Machine-learning estimates, not calculations

Pm-3m NbIr3(110) on P-4m2 Ga2AsP(112) [zincblende (110)] was studied in ML-estimated r²SCAN+rVV10 (remark: this method failed a lab check: work of separation), where its interface separation energy equals 3.69 J m⁻².
Within ML-estimated r²SCAN+rVV10, Pm-3m ThRh3(110) on P4/mmm CuAu(001) is found to have an interface separation energy of 4.16 J m⁻².
Within ML-estimated r²SCAN+rVV10, monoclinic CoGe(001) grown on hexagonal Ru(0001) is found to have an interface separation energy of 3.74 J m⁻².
Within ML-estimated r²SCAN+rVV10, B-terminated W2B(001) covered by Ru(0001) (remark: this method has passed no lab check, and failed one on pairs that react) is found to have a work of interfacial separation per unit area of 4.98 J m⁻².
tetragonal ZnF2(100) grown on orthorhombic NdRhO3(001) was studied in ML-estimated r²SCAN+rVV10, where its interface separation energy equals 1.92 J m⁻².
cubic NbRh3(100) grown on tetragonal Nb5Si3(110) was studied in ML-estimated r²SCAN+rVV10, where its interface separation energy equals 4.61 J m⁻².
orthorhombic HfGe2(010) grown on trigonal La2O2S(01-11) was studied in ML-estimated r²SCAN+rVV10 (remark: this method failed a lab check: work of separation), where its interface separation energy equals 0.99 J m⁻².
Within ML-estimated r²SCAN+rVV10, cubic LaMg(100) grown on cubic NbRh3(111) is found to have an interface separation energy of 3.3 J m⁻².
orthorhombic Rb2PtS2(011) grown on rhombohedral RbNdO2(0001) was studied in ML-estimated r²SCAN+rVV10, where its interface separation energy equals 0.62 J m⁻².
Within ML-estimated r²SCAN+rVV10, tetragonal VNi3(001) grown on tetragonal ZrGeO4(001) (remark: this method failed a lab check: work of separation) is found to have an interface separation energy of 2.78 J m⁻².
hexagonal Nb3Se4(11-20) grown on cubic Mo3Ge(111) was studied in ML-estimated r²SCAN+rVV10, where its interface separation energy equals 2.21 J m⁻².
Within ML-estimated r²SCAN+rVV10, B-terminated AlB2(0001) covered by Ta(110) (remark: this method has passed no lab check, and failed one on pairs that react) is found to have a work of interfacial separation per unit area of 5.58 J m⁻².